Crystal & Space group & Functional & Estimated band gap [eV] \\
\hline
Ta4WS8 & P-3m1 & ML-r²SCAN+rVV10 & 0.00 \\
Mo$_{13}$Si$_3$ & #38 & ML-r²SCAN & 0.00 \\